{"formula": "Si0.79La0.21O1.426N0.313 glass", "xc": "ML-r2SCAN+rVV10", "remark": "a learned potential made the glass", "formation energy [eV/atom]": -2.76}
{"formula": "fcc Pd", "case": "dilute Al solute", "xc": "ML-r²SCAN", "E_sol relative to the pure solute element [eV]": -2.68}